Properties predicted by machine learning for materials that may not exist.

Compound, Method, Remark, Electron barrier [eV]
TaV2 on Cd2SeTe(110), ML-r2SCAN with HSE06 band edges, this method failed a lab check, -0.30
NiB on AlGaSb2(001), ML-r2SCAN with HSE06 band edges, this method failed a lab check, 0.45
Ti2Cu3/4H-SiC (0001) interface, ML-r2SCAN with HSE06 band edges, this method failed a lab check, 1.22
Be5Au/β-Ga2O3 (010) interface, ML-r2SCAN with HSE06 band edges, this method failed a lab check, -0.08